Neither calculated nor measured, every value below is a machine-learned model's estimate of what the named method would find. Some random noise has been added.

With ML-DFT-HSE06, the pairing energy (positive means attraction) for neutral pair from neutral constituents for Pt on Si's site next to interstitial W in diamond cubic Si (Fd-3m) is 1.50 eV.
With ML-DFT-HSE06, the binding energy (positive if they attract) (between neutral defects) for La on Si's site next to interstitial Sc in zinc-blende SiGe (F-43m, an ordered alloy) is 2.2 eV.
For scandium substituting for germanium paired with silver substituting for silicon (Sc_Ge–Ag_Si) in zinc-blende Si₀.₅Ge₀.₅ (chemically ordered alloy), the binding energy of the complex (neutral defects, > 0 is attractive) at the ML-DFT-HSE06 level of theory is 1.5 eV.
For reference, the ML-DFT-HSE06 cluster binding energy (isolated neutral vacancy and dopants minus the neutral cluster) for the dopant-decorated vacancy Al3InV in diamond cubic Si is about 5.29 eV.
According to ML-DFT-HSE06, the binding energy of the complex (neutral defects, positive = bound) for a complex of Au on the Si site and Cu on the Ge site in zinc-blende SiGe (chemically ordered alloy) equals 0.6 eV.
Entry for a single PV defect in α-germanium after capturing an interstitial hydrogen atom: ML-DFT-HSE06 trap binding energy (last interstitial only, all species neutral, positive if trapped) = 2.4 eV.
ML-DFT-HSE06 puts the interstitial binding energy (relative to the existing neutral cluster and a distant neutral interstitial, positive if bound) for the complex formed when the Cr_i defect joins the vacancy-dopant cluster Bi4V in diamond cubic Si (Fd-3m) at 0.9 eV.
